Estimates, from a fitted model

For each compound: ML-estimated direct gap [eV]; ML-estimated atomic volume Ω [Å^3]; ML-estimated Debye temperature [K]; ML-estimated compression modulus [gigapascals]; ML-estimated thermal conductivity κ [W/(m K)]
CrSn3Re9P15 is 0.64 15.53 410 184 5.1
SbH6C2SeBr3 is 3.0 17.49 150 9.5 1.0
Rb10Cd2As4S13 is 3.3 30.5 171 18.3 0.60
Cu3Cl2O2 is 1.9 15.39 259 49.1 2.6
CsAlGe2S6 is 3.7 25.9 238 23.4 1.0
Mn0.1Ge0.9O2 is 4.0 12.00 488 103 10
Ge3In4O12 is 4.2 12.35 424 151 5.7
Al0.13Ga0.87As is 1.6 22.6 342 75 12